Estimates, from a fitted model

Each compound, then its ML-estimated volume per atom [Å^3]
PbHg6As4Br6 (P2_13, #198) = 28.2
Ta3NiSe6 = 19.70
CaMnH3As3O6 = 13.57
ClYbS2O8 = 14.60
Cs2ReAs2O10 = 18.29
Ti8Mn3N22 = 10.10
Cr2BiO10 = 15.03
LiSiAu2 = 15.66
Ta2H4SN4 = 11.85
FeSb2MoO7 = 14.58
Ca0.9Ba0.1Ge2CuO6 = 12.15
Sc4S3N2 = 17.27
BaY4O7 = 15.05
VPSe = 16.02
SrY2S4 = 24.1
BrF4H2NOTe7 (P-1, #2) = 21.7
MnHBr = 18.06
TbCu4Hg = 15.60
Mn3H8Te6P2S10 = 20.9
SrAgSb0.9N0.1 = 27.2
RbErS2O8 = 14.30
SrMnCO3F2 = 12.05
EuB2C2 = 11.31
Sr5Si2CO11 = 14.43
NaHgP3O9 = 13.10
TbNb6Ga6 = 17.48
Cu2NCl0.3Br0.7 = 16.90
CsRbTe = 49.5
Ca3Al2P4 = 22.3
CsF6GaH8N2 = 10.81
Ca2Hg2H2Se2O11 = 13.10
CaPd(GdO3)2 = 12.74